Formula & Space group & System & Method & Remark & Result \\
\hline
MgAg (110)/BP (110) & - & - & ML-r2SCAN+rVV10 with HSE06 band edges & this method failed a lab check & electron barrier 1.29 eV \\
Pb(111) on MoO3(100) (molybdite structure) & - & - & ML-r2SCAN+rVV10 with HSE06 band edges & - & electron barrier 0.42 eV \\
Si0.78Zr0.16Ca0.06O0.48N0.974 glass & - & - & ML-r²SCAN & a learned potential made the glass & static dielectric constant 10.4 \\
intermetallic Cu2WAl2 & #139 & (110) surface plane & ML-r²SCAN & - & surface energy 1.75 J/m2 \\
MgS0.125Se0.5625Te0.3125/Hg0.25Cd0.75S on InP(110) & - & - & ML-HSE06 with spin–orbit coupling & this method failed a lab check & hole barrier from the first layer into the second 0.34 eV \\
NaAl2Cd4AgSe8 & #121 & antisite silver on the cadmium sublattice & ML-DD-RSH-CAM & further charges may be stable & transition level above valence band (0/-1) 0.98 eV \\
Hf3Ti2Zn4Pd6O26 & #2 & - & ML-r2SCAN, quasi-harmonic to first order & - & mean linear thermal expansion at 300 K by r2SCAN 5.7 10⁻⁶/K \\
cadmium zinc telluride (CdZn2Te3) & #44 & (100) surface plane & ML-r2SCAN+rVV10 & - & ionization energy 5.49 eV \\
zirconium oxide sulfide & #198 & substitutional chromium on the zirconium site & ML-DD-RSH-CAM & further charges may be stable & transition level above valence band (0/-1) 0.99 eV \\
La3CuGeSe7 & #173 & germanium vacancy, at the chemical potential limit most favorable to the defect & ML-r2SCAN+rVV10 with HSE06 band edges & further charges may be stable & formation energy with Fermi level in mid gap 2.22 eV \\
intermetallic Sc2NiIn8 & #123 & (103) surface plane & ML-r²SCAN & - & surface energy 0.73 J/m2 \\
MnP-structured NiGe (111) with a RuAl (110) overlayer & - & - & ML-r2SCAN+rVV10 & this method failed a lab check & work of separation 3.28 J/m² \\
Ge17Sb9Te40Se34 glass & - & - & an ML model of a learned potential & - & density 4.95 g/cm³ \\
a-HfSiO4–HfTi interface & - & - & ML-r²SCAN & a learned potential made the glass; this method failed a lab check & effective work function 3.94 eV \\
metallic silver & - & dilute solid solution of manganese & ML-r²SCAN & - & heat of solution from its element 0.21 eV \\
LiAsN2 & #122 & - & ML-r²SCAN & - & static permittivity 9.0 \\
Ca8RuAg2 & Cm & (010) surface & ML-r²SCAN & - & work function 2.77 eV \\
Ti3Ir on amorphous Al2O3 & - & - & ML-r²SCAN & a learned potential made the glass; this method failed a lab check & effective work function 3.73 eV \\
B-terminated aluminium diboride-structured ScB2 (0001) with a Pt (111) overlayer & - & - & ML-r2SCAN+rVV10 & this method failed a lab check & work of separation 4.78 J/m² \\
niobium(V) oxynitride & #14 & (11-1) surface plane & ML-r2SCAN+rVV10 & - & ionization energy 6.60 eV \\
Nb3Zn2B4Ir6 & #139 & (001) surface plane & ML-RPBE & - & adsorption energy of N by RPBE 0.09 eV \\
In0.3125Ga0.6875As/In0.625Ga0.375As on InAs(001) & - & - & ML-HSE06 with spin–orbit coupling & this method failed a lab check & hole barrier from the first layer into the second 0.12 eV \\
amorphous Al70Te30 oxide & - & - & ML-r2SCAN with HSE06's shift & a learned potential made the glass; this method failed a lab check & predicted Tauc gap 4.11 eV \\
Tm3MgCoIr & F-43m & - & ML-r²SCAN & - & phonon-limited resistivity at 300 K 35.1 μΩ cm \\
MoInGa & Fdd2 & (210) surface & ML-r²SCAN & - & adsorption energy of CO by r2SCAN -2.14 eV \\
non-crystalline W63Ta15Fe13Nb9 & - & - & ML-r²SCAN & a learned potential made the glass & formation energy 0.32 eV/atom \\
Rb9Sb3S2I4Cl8O4 & P21/m & (10-1) surface, from the bulk band edges & ML-r2SCAN+rVV10 & - & ionization energy 5.38 eV \\
Cu2Si2OS3 & #5 & - & ML-r2SCAN, averaged at 300 K, over all directions & - & mean hole mass 1.04 mₑ \\
K4NaGeSe6 & #62 & - & ML-HSEsol & without LO-TO splitting & top optical phonon 321 cm-1 \\
BaY4Si5O17 & #11 & - & ML-HSE & - & electronic permittivity 2.92 \\
intermetallic Pa6Co13Bi & #140 & (001) surface plane & ML-r²SCAN & - & adsorption energy of H by r2SCAN -0.72 eV \\
t-HfO2 (001) on TeO3 (01-12) & - & - & ML-r2SCAN+rVV10 with HSE06 band edges & - & valence offset (film less substrate) 1.08 eV \\